Estimated by a model fitted to DFT

## ZnO, complex of a F interstitial defect and a native O interstitial (Fᵢ–Oᵢ)
ML-HSE06 results
binding energy (positive if they attract) (between neutral defects): 0.96 eV

## zinc-blende GaP (F-43m), Cl on P's site next to Li on Ga's site
estimated HSE06 results
binding energy (positive if they attract) (Cl_P(+2) + Li_Ga(-2) → Cl_P–Li_Ga(0)): 2.3 eV

## rhombohedral LaAlO₃ (R3̄c, #167), complex of a F dopant on an O site and a P dopant on an O site (F_O–P_O)
ML-HSE06 results
binding energy (positive if they attract) (F_O(+1) + P_O(-1) → F_O–P_O(0)): 0.38 eV

## baddeleyite-type HfO₂, complex of a C dopant on a Hf site and a S dopant on an O site (C_Hf–S_O)
surrogate HSE06 results
binding energy (positive if they attract) (C_Hf(0) + S_O(+6) → C_Hf–S_O(+6)): 3.97 eV

## β-Si₃N₄, complex of a P dopant on a N site and a Zr dopant on a Si site (P_N–Zr_Si)
surrogate HSE06 results
binding energy (positive if they attract) (P_N(0) + Zr_Si(-2) → P_N–Zr_Si(-2)): 0.62 eV

## zinc-blende Si₀.₅Ge₀.₅ (F4̄3m, #216), complex of a Si vacancy and a Fe interstitial defect (V_Si–Feᵢ), ordered alloy phase
ML-HSE06 results
binding energy (positive if they attract) (v_Si(-2) + Fe_i(0) → v_Si–Fe_i(-2)): 1.43 eV

## zinc-blende BN, complex of an Ag dopant on a B site and a Be dopant on a B site (Ag_B–Be_B)
surrogate HSE06 results
binding energy (positive if they attract) (Ag_B(+1) + Be_B(-1) + h⁺ → Ag_B–Be_B(+1)): 1.13 eV

## C-type Sc₂O₃, complex of an Ag dopant on a Sc site and a Li interstitial defect (Ag_Sc–Liᵢ)
ML-HSE06 results
binding energy (positive if they attract) (Ag_Sc(-2) + Li_i(+1) → Ag_Sc–Li_i(-1)): 1.07 eV